Neural-network predictions for real and hypothetical materials (not calculations)

With ML-r2SCAN, we obtain for rhombohedral Ba<sub>7</sub>Ac<sub>3</sub>TiB<sub>3</sub>O<sub>18</sub> (space group R-3) (remark: without LO-TO splitting) an ω<sub>max</sub>(Γ) of 1098 cm-1.

Calculations on the (10-2) surface plane of monoclinic Ag(TiO)(HSO<sub>4</sub>) (space group P2<sub>1</sub>/c) with ML-r2SCAN+rVV10 yield a surface energy σ of 0.5 J/m2.

With ML-PBEsol, we obtain for Y20Zr7N26 (space group R3m) a predicted E<sub>g</sub> of 0.0 eV.

Calculations on tetragonal LaNb<sub>4</sub>O<sub>6</sub>(101) (space group P4/mmm) with ML-r2SCAN yield a surface energy σ of 1.7 J/m2.

Calculations on orthorhombic Zr<sub>2</sub>I<sub>5</sub>Cl(010) (space group Amm2) with ML-r2SCAN+rVV10 yield a surface energy σ of 0.1 J/m2.

Calculations on orthorhombic CsBa<sub>2</sub>TbSnF<sub>12</sub> (space group Pnma) with ML-HSE06 (remark: 4f levels left out) yield a predicted E<sub>g</sub> of 7.5 eV.

With ML-r2SCAN, we obtain for a single manganese impurity atom in fcc Pd a solution energy relative to the elemental solute of -1.6 eV.

With an ML model of a learned potential, we obtain for amorphous Mg42Si28Al20Fe10 oxide a density ρ of 2.8 g/cc.

Calculations on monoclinic Ce<sub>2</sub>AsSBrO<sub>4</sub>(100) (space group C2) with ML-r2SCAN yield a surface energy σ of 0.3 J/m2.

With ML-HSE06, we obtain for antisite Fe on the Si sublattice (FeSi) in monoclinic ZnFe<sub>7</sub>Si<sub>4</sub>O<sub>16</sub> (space group Cm) (remark: further charges may be stable) an acceptor ionization energy (−1/0) of 0.8 eV.

Calculations on a Li(111) (Im-3m)/GeTe(11-20) (R3m) Schottky contact with ML-r2SCAN+rVV10 with HSE06 band edges (remark: this method failed a lab check) yield a Φ<sub>Bn</sub> of 0.3 eV.

Calculations on the (100) surface of Ba2LiCN3 (space group P42/mmc) (from the bulk band edges) with ML-r2SCAN yield an E<sub>vac</sub> − E<sub>VBM</sub> of 2.5 eV.